Surrogate-model predictions

zircon-type ZrSiO$_{4}$, Sc$_\text{Si}$-P$_\text{Si}$ pair by estimated HSE06 (remark: shallow levels aren't counted) → charge-state transition level (0/+1) referenced to the VBM 0.49 eV
quartz (silica) (P3$_{2}$21, #154), Cu$_\text{i}$-Cu$_\text{Si}$ pair by ML-predicted HSE06 (remark: shallow levels aren't counted) → charge-state transition level (-2/-1) referenced to the VBM 4.86 eV